Machine-learning estimates, not calculations

## SiGe [F-43m], Co migration by the interstitial mechanism, ordered zinc-blende, charge 0
estimated r2SCAN results
migration barrier: 0.38 eV

## α-Al2O3, Fe-for-Al substitution neighboring interstitial Cu (Fe_{Al}–Cu_{i})
estimated HSE06 results
remark: shallow levels aren't counted
(2+/1+) defect level below the bottom of the conduction band: 5.48 eV

## monoclinic HfO2, Al-for-Hf substitution neighboring a Te-for-O substitution (AlHf–TeO)
ML-estimated HSE06 results
pairing energy for (Al_{Hf}-Te_{O})¹⁻ formed from Al_{Hf}¹⁻ + Te_{O}⁰ (> 0 is attractive): 1.7 eV

## wurtzite AlN, Y-for-Al substitution neighboring interstitial Li (Y_{Al}–Li_{i})
ML-HSE06 results
pairing energy for EF at midgap (> 0 is attractive): 0.22 eV

## monoclinic ZrO2 [P21/c], Ga-for-Zr substitution neighboring a Sn-for-Zr substitution (GaZr–SnZr)
ML-predicted HSE06 results
pairing energy for (Ga_{Zr}-Sn_{Zr})¹⁺ formed from Ga_{Zr}¹⁺ + Sn_{Zr}⁰ (> 0 is attractive): 0.3 eV

## diamond-cubic C [Fd-3m], Si interstitial migration, doubly positive
ML-estimated HSE06 results
migration barrier: 2.73 eV

## wurtzite BeO [P63mc], Mg on Be's site next to P on O's site
surrogate HSE06 results
pairing energy for (Mg_{Be}-P_{O})⁴⁺ formed from Mg_{Be}¹⁺ + P_{O}³⁺ (> 0 is attractive): 1.48 eV

## zincblende GaAs, interstitial Be neighboring interstitial Li (Be_{i}–Li_{i})
estimated HSE06 results
pairing energy for (Be_{i}-Li_{i})³⁺ formed from Be_{i}²⁺ + Li_{i}¹⁺ (> 0 is attractive): -0.57 eV

## alpha-GaN, As-for-Ga substitution neighboring a Sn-for-Ga substitution (AsGa–SnGa)
surrogate HSE06 results
pairing energy for (As_{Ga}-Sn_{Ga})³⁺ formed from As_{Ga}²⁺ + Sn_{Ga}¹⁺ (> 0 is attractive): -0.9 eV

## bixbyite In2O3 [Ia-3], Ge-for-In substitution neighboring a Te-for-O substitution (GeIn–TeO)
surrogate HSE06 results
pairing energy for (Ge_{In}-Te_{O})¹⁺ formed from Ge_{In}¹⁺ + Te_{O}⁰ (> 0 is attractive): 0.61 eV

## diamond cubic Si [Fd-3m], Sb on a lattice site neighboring Zn on a lattice site (SbSi–ZnSi)
ML-estimated HSE06 results
pairing energy for (Sb_{Si}-Zn_{Si})¹⁻ formed from Sb_{Si}¹⁺ + Zn_{Si}²⁻ (> 0 is attractive): 1.2 eV

## 4H-SiC, Se-for-Si substitution neighboring interstitial vanadium
ML-HSE06 results
pairing energy for (Se_{Si}-vanadium_{i})²⁺ formed from Se_{Si}¹⁺ + vanadium_{i}¹⁺ (> 0 is attractive): 0.54 eV